Ta3RuS6 in P63/mcm, (10-12) surface
functional: ML-r2SCAN+rVV10
surface energy: 1.4 J/m²

In0.5Ga0.5Sb/In0.875Al0.125As on In0.75Al0.25As(110)
functional: ML-HSE06 + SOC
remark: this method failed a lab check
hole barrier from the first layer into the second: 1.0 eV

Fr2O9Si4 in Cccm, Fr antisite on the Si site (FrSi)
functional: ML-HSE06
remark: further charges may be stable
transition level above valence band (0/-1): 2.0 eV

amorphous Ge27Sb4Te69
functional: an ML model of a learned potential
density: 5.4 g/cm³

InMg3N2Sr3 in Pm-3m, (221) surface plane
functional: ML-r²SCAN
surface energy: 0.7 J/m²

amorphous Ge58Si14Se17S11
functional: ML-r2SCAN+rVV10
remark: a learned potential made the glass
Young's modulus: 61 GPa

amorphous Ta75As25 oxide
functional: ML-HSE06
remark: a learned potential made the glass
estimated gap with tail states: 4.6 eV

Al5As3S3 in Pmm2
functional: ML-r2SCAN+rVV10
mean lattice thermal conductivity with one isotope of each element at 300 K by the Boltzmann equation in r2SCAN: 22 W/(m K)

junction between In0.4375Al0.25Ga0.3125As0.625P0.375 and InP0.875As0.125 on InP(001)
functional: ML-HSE06 + SOC
remark: this method failed a lab check
hole barrier from the first layer into the second: 0.2 eV

AsAuMg2 in P63/mmc
functional: ML-r²SCAN
energy of formation: -0.5 eV per atom

Ag–Ge–Te–Se glass (12 at.% Ag, 14 at.% Ge, 25 at.% Te and 49 at.% Se)
functional: ML-r2SCAN with HSE06's shift
remark: a learned potential made the glass; this method failed a lab check
estimated Tauc gap: 0.8 eV

Cu3Ni3Te8 in R-3m
functional: ML-r²SCAN
plasma frequency: 3.6 eV